Rough figures, taken from calculations and perturbed at random

approximate HSE06 predicts that P on N's site next to interstitial H in alpha-GaN has a location of ε(+1/-1) above the valence band edge of 2.89 eV.
approximate r2SCAN predicts that La interstitial with charge +3 in zinc-blende BAs (remark: r2SCAN's barrier changed by -0.31 eV from the smaller supercell to the larger, so it may not be converged in the cell's size; The final single points moved r2SCAN's barrier by +0.19 eV, so it depends on the k-points, or on which electronic state a run finds) has a rate-limiting migration barrier (in all three dimensions) of 1.95 eV.
approximate HSE06 gives F at an O site in HfZrO4 (space group Pc) (an ordered alloy) a transition level above valence band (+1/0) of 5.43 eV.
approximate HSE06 gives the Ti_Mo-V_Mo complex in bulk 2H-MoS2 an energy of the -1/-2 transition above the valence band top of 0.26 eV.
approximate HSE06 gives N at a site normally held by O paired with an interstitial H atom at nearest-neighbour distance in bixbyite In2O3 (remark: N_O–H_i(+6) is lower with its parts further apart; N_O–H_i(+6) may not be converged; the host may rearrange around N_O–H_i(+6); N_O(+5) may not be converged) a binding energy (positive if they attract) (N_O(+5) + H_i(+1) → N_O–H_i(+6)) of -1.21 eV.
approximate HSE06 predicts that the nearest-neighbour pair of the S-on-C substitution and a single O interstitial in 4H-SiC has a complex binding energy with E_F at mid-gap of -0.11 eV.
approximate HSE06 gives Hf in interstitial configuration with charge +4 in ZnS (space group F-43m) (zinc-blende) (remark: In r2SCAN a form with the displaced host atom further from the guest, or the host further rearranged, lies up to 0.3 eV below the lowest compact form) an activation energy for migration (in all three dimensions) of 1 eV.
approximate HSE06 predicts that a complex of a Hf_Al substitution and a Sr_La substitution in rhombohedral LaAlO3 has a binding energy in the neutral charge state of 5.66 eV.
approximate HSE06 gives the F_O–V_O complex carrying total charge +3 in HfO2 (monoclinic) (remark: The guest and the vacancy have formal charges of one sign, so they may repel, and be kept together only by the definition) a migration barrier (within the (1 0 0) plane) of 1.55 eV.
approximate HSE06 gives vacancy-assisted Si on Al sites (with V_Al) [-2] in Al2O3 (θ-phase) a migration energy (along [0 1 0]) of 3.99 eV.
approximate HSE06 predicts that C in place of one B atom next to C replacing a B atom in cubic BN (remark: some electrons of C_B–C_B(-4) may be the host's own; C_B–C_B(-4) may not be converged) has an energy of the 0/-4 transition above the valence band top of 5.97 eV.
approximate HSE06 predicts that interstitial O paired with Al on the Ga sublattice at nearest-neighbour distance in crystalline InGaZnO4, with Ga and Zn ordered in rows has a fixed-charge binding energy (q = -2) of 0.31 eV.
approximate HSE06 gives the B-on-Mg substitution paired with the Mg monovacancy at nearest-neighbour distance in rock-salt MgO a complex binding energy with E_F at the valence band's top of 0.76 eV.
approximate r2SCAN predicts that interstitially diffusing C in the 0 charge state in Si2N2O (space group Cmc21) (orthorhombic) (remark: At the highest saddle the closed shell isn't the lowest electronic state) has an activation energy for migration (in all three dimensions) of 3.16 eV.
approximate HSE06 predicts that Zn substituting for Ga adjacent to Ga on the As sublattice in cubic GaAs has a pair binding energy at total charge -1 of 0.24 eV.
approximate HSE06 gives the In_Sn-Sb_Sn pair in rutile SnO2 a binding energy in the neutral charge state of 2.83 eV.